All results below come from a machine-learned surrogate that estimates what the named method would give; none is a calculation or measurement. Some random noise has been added.

Applied to Bi substituting for Si at the buried interface of Ir (fcc)-covered Si(001) (remark: an idealized interface), ML-estimated r2SCAN gives the segregation energy (minimum dopant energy over interface sites minus its energy within the semiconductor) as -1.3 eV.
For the bulk-to-interface transfer energy (dopant energy at the best interface site minus that in the semiconductor) for the Sn_Si substitutional defect at the plane of contact between Ca5Ge3 (relaxed from COD 1525750) and Si(110) (remark: an idealized interface), the ML-estimated r2SCAN value is about -1.0 eV.
The ML-estimated r2SCAN data give the dopant segregation energy (best interface site relative to the semiconductor interior, negative if the interface is preferred) for the Cr3Si (A15)/Si(001) heterointerface hosting an extra Hf atom between lattice sites (remark: an idealized interface) as -3.3 eV.
Note on the amorphous Sc0.8Y0.2O1.5/Si(001) interface with a substitutional Se atom (remark: an idealized interface; a learned potential made the glass): dopant segregation energy (positive if the dopant prefers the semiconductor interior to every interface site) with ML-estimated r2SCAN is -0.94 eV.
For Mn at an interstitial site located at the Ge(111)/Zr (hcp) boundary (remark: an idealized interface), the segregation energy (energy change on moving the dopant from inside the semiconductor to its most stable interface site) expected from ML-estimated r2SCAN is -2.8 eV.
Next is one Zn atom in an interstitial position at the interface between LaRh3 (relaxed from COD 1539391) and Si(111) (remark: an idealized interface), where ML-estimated r2SCAN puts the segregation energy per atom (most stable interface position minus a position inside the semiconductor) at -2.5 eV.
For the YIn3/Si(001) heterointerface hosting an extra Zn atom between lattice sites (remark: an idealized interface), we find the ML-estimated r2SCAN interfacial segregation energy (energy at the preferred interface site, taking the semiconductor interior as zero) to be about -1.52 eV.
Next is a single Sc interstitial at the Sn/SiGe(110) interface (remark: an idealized interface), where ML-estimated r2SCAN puts the interfacial segregation energy at -1.90 eV.
Modelling the NbSi2/SiGe(110) interface with one Ta atom in an interstitial position (remark: an idealized interface) with ML-estimated r2SCAN, one finds that the segregation energy (dopant energy at the best interface site minus that inside the semiconductor) is about -3.2 eV.
According to ML-estimated r2SCAN, the solute segregation energy (energy with the dopant at its preferred interface site less that with it in the semiconductor) for a single Li interstitial at the interface between Ni2Ge and Ge(001) (remark: an idealized interface) equals -0.6 eV.
The value we adopt for the ML-estimated r2SCAN best-site segregation energy of the amorphous HfO1.22N0.52/SiGe(001) heterointerface hosting the Ru interstitial (remark: an idealized interface; a learned potential made the glass) is about -0.5 eV.
Estimated segregation energy for substitutional As on the Si site at the interface between Co and Si(001) (remark: an idealized interface) (ML-estimated r2SCAN): -0.8 eV.
The ML-estimated r2SCAN value of the segregation energy per atom (most stable interface position minus a position inside the semiconductor) for the amorphous La2O3/Si(001) interface with the C_Si substitutional defect (remark: an idealized interface; a learned potential made the glass) is about -1.0 eV.
System: the Cl_i defect at the plane of contact between ZrMo2 and Ge(111) (remark: an idealized interface); functional: ML-estimated r2SCAN; segregation energy: -2.5 eV.
[ML-estimated r2SCAN] The interface segregation energy (referenced to the dopant inside the semiconductor, negative if the best interface site attracts it) for substitutional As in the interfacial region of CoSi/Ge(111) (remark: an idealized interface) is -1.0 eV.
The table lists the ML-estimated r2SCAN bulk-to-interface segregation energy for one Na atom in an interstitial position at the interface of Si(001) with an overlayer of NbCo2Ga (remark: an idealized interface) as -2.4 eV.
The entry for Be on the Si sublattice located at the Si(110)/BaGe6 boundary (remark: an idealized interface) records the ML-estimated r2SCAN segregation energy per dopant atom as about -1.2 eV.
